WSi2 on AlGaAs2 (001) by ML-r2SCAN with HSE06 band edges (remark: this method failed a lab check) → electron injection barrier 0.95 eV
amorphous W15.8Bi10.6Nb2.9O70.7 by ML-r2SCAN meta-GGA (remark: a learned potential made the glass) → dielectric constant κ (static) 16.8
Nb5Si3 (101) [I4/mcm]/Ni3N (0001) [P6_322] interface by ML-r2SCAN+rVV10 (remark: this method failed a lab check) → work of interfacial separation 4.66 J m-2
CaPdSn6 (P4/mmm) by ML-r2SCAN meta-GGA → modulus of rigidity 11.5 GPa
HfMo4 (C2/m), neutral Hf vacancy, Hf-rich by ML-r2SCAN meta-GGA → E_f 3.82 eV
Tl4TeCl2 (I-42d), (110) surface by ML-r2SCAN+rVV10 → specific surface energy 0.29 J m-2
Ca2(Ge2O5)(GeO3) (P-1), (001) surface, from the bulk band edges by ML-r2SCAN meta-GGA → VBM depth below vacuum 6.40 eV
Tb5HfAu2Se6S3 (Pmmm) by ML-r2SCAN, quasi-harmonic to first order → average linear CTE at 300 K (r2SCAN) 11.8 10⁻⁶/K
CaMgAgAu (F-43m) by ML-r2SCAN meta-GGA → modulus of rigidity 18.8 GPa
In0.625Ga0.375As/In0.0625Al0.75Ga0.1875Sb on InP(001) by ML-HSE06 with spin–orbit coupling (remark: this method failed a lab check) → valence band discontinuity ΔEv (positive if higher in In0.625Ga0.375As) -0.56 eV
Fe5SiP2 (I4/mcm), neutral missing Si atom, Si-rich by ML-r2SCAN meta-GGA → E_f 1.71 eV
amorphous Al20Si11.7Y6O62.3 by ML-r2SCAN+rVV10 (remark: a learned potential made the glass) → formation energy per atom (E_form) -3.24 eV per atom
La6Sc4Ti4Sn6Mo3 (R3m), pair of Sn_Sc and Sc_Sn antisite defects, charge: 0 by ML-r2SCAN meta-GGA → close anti-site pair energy 1.48 eV
SrGa (P2_1/c) by ML-r2SCAN meta-GGA → E_form -0.50 eV per atom
Hf6Zr6HgN7 (P6_3mc) by ML-r2SCAN meta-GGA → modulus of rigidity 115 GPa
bilayer ZrCl3 by ML-r2SCAN+rVV10 (remark: this method failed a lab check) → interlayer separation energy 0.194 J m-2
Bi3Al5O12 (Ia-3d), C substitutional on O by ML-HSE06 hybrid DFT (remark: further charges may be stable) → acceptor level (0/-) above Ev 1.71 eV
VCo2Ni (P4/mmm) by ML-r2SCAN meta-GGA → E_form -0.11 eV per atom
Sb(0001) on Ca-ended CaSnO3(010) (orthorhombic perovskite structure) by ML-r2SCAN+rVV10 with HSE06 band edges → electron injection barrier 1.58 eV
InAlP2 (I-42d), Eu on In's site by an ML model of the study of a defect (r2SCAN, against HSE06's band edges, with one trapped carrier's self-interaction removed) (remark: further charges may be stable) → defect formation energy (DFE) with EF at the center of the band gap, under defect-favoring growth conditions 2.07 eV
MnO2 (110) [P4_2/mnm]/CaI2 (0001) [P-3m1] by ML-r2SCAN+rVV10 with HSE06 band edges → valence band discontinuity ΔEv (positive if higher in MnO2) -1.06 eV
YPt2 (100) [Fd-3m]/NdSF (001) [P4/nmm] interface by ML-r2SCAN+rVV10 (remark: this method failed a lab check) → work of interfacial separation 1.61 J m-2
MnRu15 (Pm-3m) by ML-r2SCAN meta-GGA (remark: without LO-TO splitting) → top zone-centre optical mode 241 cm^-1
(121) Sr3Sc8Si2Tc6Ge6 surface (Imma) by ML-r2SCAN meta-GGA → specific surface energy 1.29 J m-2
(0001) Th2SnSe2 surface (R-3m) by ML-RPBE → DFT (RPBE) adsorption energy for H* 0.44 eV
(041) Ba5Sn2Sb6 surface (Pbam) by ML-r2SCAN meta-GGA → VBM depth below vacuum 3.29 eV
C34H30I2LaO12 (P-1) by ML-r2SCAN+rVV10 → modulus of rigidity 6.2 GPa
Mn2AlGa (Imm2), pair of Al_Ga and Ga_Al antisite defects, charge: 0 by ML-r2SCAN meta-GGA → close anti-site pair energy 0.06 eV
AgCoTaF6 (P312), at 300 K by ML-r2SCAN+U → isotopically pure lattice thermal conductivity 0.99 W/(m K)
GaN (0001)A [P6_3mc]/InGaSb2 (001) [P-4m2] [zincblende (100)] by ML-r2SCAN+rVV10 with HSE06 band edges → valence band discontinuity ΔEv (positive if higher in GaN) -2.14 eV
Ag3SbSe4 (I-42m), neutral missing Se atom, Se-rich by ML-r2SCAN meta-GGA → E_f 0.77 eV
amorphous Be0.5Zr0.5O1.09N0.27/4H-SiC heterojunction by ML-r2SCAN with hybrid band edges (remark: a learned potential made the glass; this method failed a lab check) → conduction band offset (Be0.5Zr0.5O1.09N0.27 minus 4H-SiC) 0.25 eV